# ML estimates

* Cs2Ge2Se5 [P-43m], I on Se's site: ML-r2SCAN+rVV10 with HSE06 band edges (remark: further charges may be stable) (+/0) donor level above the valence band 1.50 eV
* orthorhombic Be7AlAsTe7 [Pmm2], Si_As: ML-DFT-HSE06 (remark: further charges may be stable) (+/0) donor level above the valence band 0.01 eV
* monoclinic cadmium metavanadate [C2/m], v_V: ML-r2SCAN with HSE06 band edges (remark: further charges may be stable) (+/0) donor level above the valence band 0.99 eV
* beta-barium orthotitanate, N_O: ML-r2SCAN with HSE06 band edges (remark: further charges may be stable) (+/0) donor level above the valence band 2.21 eV
* orthorhombic Sr2NpN3 [Cmc2_1], V_N: ML-DD-RSH-CAM (remark: further charges may be stable) (+/0) donor level above the valence band 1.68 eV
* orthorhombic potassium beryllium phosphate [Pna2_1], N_O: ML-DFT-HSE06 (remark: further charges may be stable) (+/0) donor level above the valence band 1.08 eV
* Ba6SnNb4O18 [R-3m], N on O's site: ML-r2SCAN with HSE06 band edges (remark: further charges may be stable) (+/0) donor level above the valence band 1.42 eV
* Mg10Te4S13 [Cm], interstitial Mg: ML-r2SCAN with HSE06 band edges (remark: further charges may be stable) (+/0) donor level above the valence band 1.36 eV